Estimates, from a fitted model

# ML-estimated Young's modulus E [GPa]; ML-estimated incompressibility [GPa]
Sn0.001Ge0.999 117 72
Mg2.99Y0.01Sb1.79Bi0.21 39.5 40.6
Al2Ga 74 73
HfVTaTiZrC5 437 248
Tb0.6Dy0.4N4 85 77
Ta3Ti2C2N3 (space group Fm-3m) 464 331
Pt0.39Rh0.61 310 274
Mn2SSb2 66 37.4